ML estimates for known or invented materials:

Ca8H9NO5S (P-1) was studied in ML-hybrid DFT (HSE06), where its estimated band gap equals 4.73 eV.
Within ML-GW (G0W0 from r2SCAN), La10Zn6O21 (Ibam) is found to have an estimated band gap of 3.55 eV.